Surrogate-model predictions

When Lu on Hf's site next to Sn on Hf's site in monoclinic HfO2 [P21/c] is calculated with ML-predicted HSE06 hybrid DFT (remark: shallow levels aren't counted), the (0/-) CTL above the VBM is 0.58 eV. When Cl on C's site next to F on C's site in 4H-SiC [P63mc] is calculated with ML-HSE06 hybrid DFT (remark: shallow levels aren't counted), the (0/-) CTL above the VBM is 2.91 eV. We ran estimated HSE06 hybrid DFT on the Sc_In–F_i center in bixbyite In2O3 [Ia-3] (remark: shallow levels aren't counted) and found that its (+/0) CTL above the VBM is 0.49 eV. When the Mg_Al–Co_i center in sapphire (Al2O3) is calculated with ML-HSE06 hybrid DFT (remark: shallow levels aren't counted), the (+/0) CTL above the VBM is 3.83 eV. We ran ML-HSE06 hybrid DFT on the Fe_Zr–La_Zr center in monoclinic ZrO2 [P21/c] (remark: shallow levels aren't counted) and found that its (2-/3-) CTL above the VBM is 3.61 eV. When Ca on Al's site next to P on Al's site in wurtzite AlN [P63mc] is calculated with surrogate HSE06 hybrid DFT (remark: shallow levels aren't counted), the (+/-) CTL above the VBM is 4.39 eV. We ran ML-predicted HSE06 hybrid DFT on the Be_Ge–Ga_Ge center in rutile GeO2 [P42/mnm] (remark: shallow levels aren't counted) and found that its (2-/3-) CTL above the VBM is 1.89 eV. When the Zr_Sc–Ni_i center in C-type Sc2O3 is calculated with ML-predicted HSE06 hybrid DFT (remark: shallow levels aren't counted), the (+/-) CTL above the VBM is 4.98 eV.